orthorhombic Be4Ge3O10 (Cmc21, no. 36), for T = 300 K by ML-r²SCAN+U → κ_lat (grain size 100 nm) 8 W/mK
stillwellite-type barium borophosphate, for T = 300 K by ML-DFT-r2SCAN → κ_lat (grain size 100 nm) 2.0 W/mK
rhombohedral Ca3NaO6Os (R-3c, no. 167), for T = 300 K by ML-DFT-r2SCAN → κ_lat (grain size 100 nm) 3.3 W/mK
SrCaIn4As4 (R-3m), at 300 K by ML-DFT-r2SCAN → κ_lat (grain size 100 nm) 2.6 W/mK
K2NHS2O7 (P21/c), at 300 K by ML-DFT-r2SCAN → κ_lat (grain size 100 nm) 0.7 W/mK
monoclinic NOSe2Y3 (C2/m, no. 12), for T = 300 K by ML-DFT-r2SCAN → κ_lat (grain size 100 nm) 3.3 W/mK
tetragonal ferric vanadate (I41/amd, no. 141), for T = 300 K by ML-DFT-r2SCAN → κ_lat (grain size 100 nm) 3.3 W/mK
monoclinic ordered Li0.5Na1.5IrO3 (C2/m, no. 12), for T = 300 K by ML-DFT-r2SCAN → κ_lat (grain size 100 nm) 3.0 W/mK
Ba3NdRhO6 (R-3c), at 300 K by ML-DFT-r2SCAN → κ_lat (grain size 100 nm) 3.3 W/mK
KFeP (P4/nmm), at 300 K by ML-DFT-r2SCAN → κ_lat (grain size 100 nm) 5 W/mK
monoclinic ordered Hf0.5Ti0.5TaO3 (C2, no. 5), for T = 300 K by ML-DFT-r2SCAN → κ_lat (grain size 100 nm) 7 W/mK
AsAl3O6 (R3), at 300 K by ML-r²SCAN+U → κ_lat (grain size 100 nm) 8 W/mK
orthorhombic Cl6HfMn (Cmm2, no. 35), for T = 300 K by ML-r²SCAN+U+rVV10 → κ_lat (grain size 100 nm) 1.0 W/mK
tetragonal AgIn3S2Sb2 (P-4m2, no. 115), for T = 300 K by ML-r²SCAN+rVV10 → κ_lat (grain size 100 nm) 1.2 W/mK
monoclinic PS2 (C2/m, no. 12), for T = 300 K by ML-r²SCAN+rVV10 → κ_lat (grain size 100 nm) 1.9 W/mK
rhombohedral thallium bismuth sulfide (R-3m, no. 166), for T = 300 K by ML-r²SCAN+rVV10 → κ_lat (grain size 100 nm) 1.0 W/mK
Ca4TiSnO8 (Fddd), at 300 K by ML-DFT-r2SCAN → κ_lat (grain size 100 nm) 3.4 W/mK
monoclinic GeMgPd2S3Se (Cm, no. 8), for T = 300 K by ML-DFT-r2SCAN → κ_lat (grain size 100 nm) 1.9 W/mK
tetragonal Br2Cl12Rb6S5Th (I-4, no. 82), for T = 300 K by ML-r²SCAN+rVV10 → κ_lat (grain size 100 nm) 0.35 W/mK
rhombohedral CrGa2O6V (R3, no. 146), for T = 300 K by ML-r²SCAN+U → κ_lat (grain size 100 nm) 6 W/mK
tetragonal Fe8NiO16Zn3 (I-4m2, no. 119), for T = 300 K by ML-r²SCAN+U → κ_lat (grain size 100 nm) 7 W/mK
trigonal KMg4S2Se4Y (P-3m1, no. 164), for T = 300 K by ML-DFT-r2SCAN → κ_lat (grain size 100 nm) 4 W/mK
cubic bismuth stannate (Fd-3m, no. 227), for T = 300 K by ML-DFT-r2SCAN → κ_lat (grain size 100 nm) 1.5 W/mK
Cs7Mn4AgF24 (P4mm), at 300 K by ML-r²SCAN+U → κ_lat (grain size 100 nm) 0.5 W/mK
orthorhombic As2CaO5 (Pmmn, no. 59), for T = 300 K by ML-r²SCAN+U → κ_lat (grain size 100 nm) 2.4 W/mK
rhombohedral AgMg3O6Os (R-3c, no. 167), for T = 300 K by ML-DFT-r2SCAN → κ_lat (grain size 100 nm) 2.9 W/mK
monoclinic Nb2P2Se11Sr (Cm, no. 8), for T = 300 K by ML-DFT-r2SCAN → κ_lat (grain size 100 nm) 0.42 W/mK
orthorhombic indium trihydride (Pnnm, no. 58), for T = 300 K by ML-DFT-r2SCAN → κ_lat (grain size 100 nm) 2.8 W/mK
rhombohedral GaMoO3 (R-3, no. 148), for T = 300 K by ML-r²SCAN+U → κ_lat (grain size 100 nm) 8 W/mK
MnZrN2 (P63/mmc), at 300 K by ML-DFT-r2SCAN → κ_lat (grain size 100 nm) 6 W/mK
tetragonal MnMoO6Sn (P42nm, no. 102), for T = 300 K by ML-r²SCAN+U → κ_lat (grain size 100 nm) 7 W/mK
monoclinic O13Rb2Zr6 (C2/m, no. 12), for T = 300 K by ML-DFT-r2SCAN → κ_lat (grain size 100 nm) 3.4 W/mK